The following values are all machine-learning estimates of the named functional's results, rather than calculations or measurements. Some random noise has been added.

Entry for Zn on a host lattice site where VSi2 (CrSi2 type) meets Si(110) (remark: an idealized interface): estimated r2SCAN bulk-to-interface segregation energy = -1.3 eV.
Estimated r2SCAN | a substitutional S atom at an interface site in the Y/Ge(001) stack (remark: an idealized interface) | segregation energy | -4.3 eV
If you need the energy of segregation (dopant at the optimal interface site minus dopant in the semiconductor) for an interstitial B atom at the interface between RhSi and Ge(110) (remark: an idealized interface), estimated r2SCAN gives -2.8 eV.
Going by estimated r2SCAN, the best-site segregation energy (interface minus semiconductor interior) for the TiIr3/Si(001) heterointerface hosting the Cr interstitial (remark: an idealized interface) should be -1.65 eV.
The table lists the estimated r2SCAN segregation energy per dopant atom for CoSi2 (fluorite type) on Si(110) with Al occupying one Si site at the interface (remark: an idealized interface) as -1.3 eV.
With estimated r2SCAN, the energy of segregation (dopant at the optimal interface site minus dopant in the semiconductor) for interstitial vanadium at the ScZn/Si(001) interface (remark: an idealized interface) is -3.0 eV.
Note that the estimated r2SCAN interface segregation energy (lowest-energy interface site minus semiconductor bulk site) for one Al atom in place of a host Ge atom where Tl meets Ge(110) (remark: an idealized interface) is about -0.28 eV.
